{"compound": "BaMg3Se4", "space_group": "Pm", "method": "ML-r2SCAN and r2SCAN+rVV10", "electronic polarisability [Å³ per formula unit]": 29}
{"compound": "AgLuW2O8", "space_group": "P2/c", "system": "at 300 K", "method": "ML-r2SCAN", "isochoric heat capacity [MJ/(m³ K)]": 2.5}
{"compound": "Pt4In3Sn2", "space_group": "C2/m", "method": "ML-r2SCAN", "rms Fermi velocity [×10⁵ m/s]": 9}
{"compound": "Mo3Ni5", "space_group": "Cmmm", "method": "ML-r2SCAN", "highest plasma frequency [eV]": 4.6}